Estimated by a model fitted to DFT

With estimated HSE06, we obtain for the first-neighbour pair formed by Li at an interstitial site and Li substituting for Al in 2H-AlN a binding energy when E_F lies at the conduction band's bottom of 1.85 eV. With surrogate HSE06, we obtain for the As_Ga-In_Ga complex in β-Ga2O3 a neutral-state association energy of 0.05 eV. Calculations on the 1NN complex of Ca at a site normally held by Ti with a single Mg atom replacing Ti in anatase TiO2 with estimated HSE06 yield a binding energy (attraction positive) for Ca_Ti(0) + Mg_Ti(+1) → Ca_Ti–Mg_Ti(+1) of 0.76 eV. Calculations on C in place of one O atom paired with an extra, interstitial Na atom in bixbyite In2O3 with ML-predicted HSE06 yield a binding energy (positive if they attract) (Fermi level at the host's own trapped hole's level) of -1.76 eV. Calculations on diffusing Si interstitials [+2] in θ-Al2O3 with estimated HSE06 yield an energy barrier for diffusion (excluding formation) of 0.95 eV. Calculations on W on Hf's site next to interstitial Hf in baddeleyite-type HfO2 with estimated HSE06 (remark: shallow levels aren't counted) yield a 0/-1 charge-state transition energy above the VBM of 4.77 eV. Calculations on Re replacing a Ca atom beside Mg in place of one Ca atom in CaF2 in Fm-3m with ML-predicted HSE06 yield a neutral complex dissociation energy of 0.22 eV. With ML-estimated HSE06, we obtain for Ga on Zn's site next to interstitial C in wurtzite ZnO in P63mc a binding energy of the neutral pair of 0.06 eV.